At the ML-HSE06 hybrid DFT level, monoclinic C₃HClS₃ (P2₁/c) shows a predicted energy gap of 3.05 eV.

According to ML-r²SCAN with HSE06 band edges, Pt in an interstitial position in orthorhombic Cu₃NbSe₂S₂ (Cmm2) (in the growth that favours it most) (remark: further charges may be stable) has a midgap formation energy of 2.01 eV.